Properties predicted by machine learning

Calculations on Sr5Ni2Bi in I4/mcm with ML-r2SCAN yield a magnetisation of 0.02 T. Calculations on Ge3O3N2 in Cm with ML-r2SCAN yield a vibrational free energy (298 K) of 63 meV/atom. With ML-r2SCAN+rVV10, we obtain for La15Ti23As3Se12S25 in I-4m2 an interband ε2 (5 eV) of 7.3. With ML-r2SCAN+rVV10, we obtain for Ba4SeTe3 in P4/mmm a highest longitudinal phonon frequency at gamma of 153 cm-1. Calculations on TmInAsPS6 in Cmcm with ML-r2SCAN yield a vibrational free energy (100 K) of 35 meV/atom. With ML-r2SCAN, we obtain for Pt3Mg2Ga in P2/m a width of hyperbolic range of 0.00 eV. With ML-r2SCAN+rVV10, we obtain for cubic Au(100) on top of monoclinic In2Si2O7(110) an interface dipole of -0.2 eV. Calculations on MnV2O2S2 in C2/m with ML-r2SCAN shifted to the HSE06 gap yield a predicted onset above band gap of 0.16 eV.